Surrogate-model predictions for real and hypothetical materials:

When Fe2OS [P21/m] is calculated with ML-r2SCAN, the lateral contraction ratio ν is 0.333.

When Ba3NbGa3SiGeO14 [Pm] is calculated with ML-r2SCAN, the combined IR intensity of all vibrational modes is 16039 km/mol.

When TcAu2Tl5 [P21/m] is calculated with ML-r2SCAN, the speed of sound (longitudinal) is 2.20 km/s.

When Li2PtO2 [Immm] (at a temperature of 300 K) is calculated with ML-r2SCAN, the lattice component of thermal diffusivity is 6.7 mm²/s.